These calculated values have been blurred a little, so none is exact

When an indium–vacancy defect pair (In_{Hf}–V_{O}) in baddeleyite-type hafnium oxide is calculated with approximate HSE06, the (1+/1-) level relative to the valence band maximum is 3.28 eV. We ran approximate HSE06 on a vacancy on the oxygen sublattice (V_{O}) in monoclinic zirconia (remark: at or just beyond a band edge in HSE06) and found that its (1-/2-) level relative to the valence band maximum is 5 eV.